A fitted model's guesses for known or invented materials (not calculations)

Compound & Space group & Case & Functional & Remark & Result \\
\hline
BZnGa2 & Cmcm, orthorhombic & - & ML-r2SCAN & - & shear modulus 44.1 GPa \\
MgHg3Te4 & P-43m & Te vacancy, in the growth that favours it most & ML-r2SCAN+rVV10 with HSE06 band edges & further charges may be stable & formation energy with Fermi level in mid gap 1.30 eV \\
Ca2MgGa8CoRh8 & R-3m, rhombohedral & - & ML-r2SCAN & - & formation energy -0.66 eV per atom \\
CaDy2Te4 & I-4m2, tetragonal & - & ML-r2SCAN & - & hole mass 0.50 m_e \\